Surrogate-model predictions

Formula  Method  Remark  Work of separation W_sep [J m⁻²]
P-3m1 TiS2(0001) deposited on Fddd Ag2SeO4(001)  ML-predicted r²SCAN+rVV10  -  0.4
R-3m KLaO2(10-14) deposited on R-3m BaGeF6(10-10)  ML-predicted r²SCAN+rVV10  -  0.5
Immm Ti3B4(001) deposited on Fm-3m Ag(110)  ML-predicted r²SCAN+rVV10  -  2.3
P63/mcm Hf5Al3N(10-10) deposited on F-43m InSb(110)  ML-predicted r²SCAN+rVV10  this method failed a lab check: work of separation  1.8
Pm-3m VRh3(110) deposited on Pnma NaMgF3(001)  ML-predicted r²SCAN+rVV10  this method failed a lab check: work of separation  1.3
Fm-3m Al(111) on P3121 GeO2(01-11)  ML-predicted r²SCAN+rVV10  this method failed a lab check: work of separation  2.6
Fm-3m Al(110) deposited on R-3c Ni3C(01-12)  ML-predicted r²SCAN+rVV10  -  4.3
I4/mcm Mo2B(211) deposited on P63/mmc CrSb(0001)  ML-predicted r²SCAN+rVV10  -  3.2
I4/mcm Cr5B3(112) deposited on P63/mmc AuSn(0001)  ML-predicted r²SCAN+rVV10  -  3.3
Pm-3m HoHg(110) on Fm-3m TaN(100)  ML-predicted r²SCAN+rVV10  -  2.2
P42/mnm MoO2(100) deposited on Pm-3m VTc(110)  ML-predicted r²SCAN+rVV10  -  3.4
P63/mmc Hf3Al3C5(0001) on Cmc21 Si2N2O(010)  ML-predicted r²SCAN+rVV10  this method failed a lab check: work of separation  2.7
Na(110) on top of Ta-terminated TaN(10−11) (tungsten carbide structure)  ML-predicted r²SCAN+rVV10  this method has passed no lab check, and failed one on pairs that react  1.3
P6/mmm MgB2(10-11) deposited on Pnnm NiSb2(101)  ML-predicted r²SCAN+rVV10  -  1.7
Pm-3m YPd3(100) deposited on Pnma Ir2Si(001)  ML-predicted r²SCAN+rVV10  -  3.7
Fm-3m DyH2(110) on I41/amd TiO2(101)  ML-predicted r²SCAN+rVV10  this method failed a lab check: work of separation  2
I41md NbAs(001) on R-3m Th3N4(0001)  ML-predicted r²SCAN+rVV10  this method failed a lab check: work of separation  3.2
Ir(001) on ZnF2(110) (rutile structure)  ML-predicted r²SCAN+rVV10  this method failed a lab check: a work of adhesion's change between two substrates  0.8
Pm-3m TiIr3(111) deposited on P-3m1 SnS2(0001)  ML-predicted r²SCAN+rVV10  this method failed a lab check: work of separation  2.1
Im-3m Nb(110) on Pa-3 CuS2(100)  ML-predicted r²SCAN+rVV10  -  4.4
P6/mmm CoSn(10-10) deposited on I4/mmm Ba2ZnN2(001)  ML-predicted r²SCAN+rVV10  this method failed a lab check: work of separation  1.6
P6/mmm TaB2(10-12) deposited on Fm-3m NdTe(100)  ML-predicted r²SCAN+rVV10  -  2.2
V(110) on top of Hf-terminated SrHfO3(010) (orthorhombic perovskite type)  ML-predicted r²SCAN+rVV10  this method failed a lab check: a work of adhesion's change between two substrates  2
Pm-3m RbHgF3(110) deposited on Pm-3m Na3OCl(110)  ML-predicted r²SCAN+rVV10  -  1.3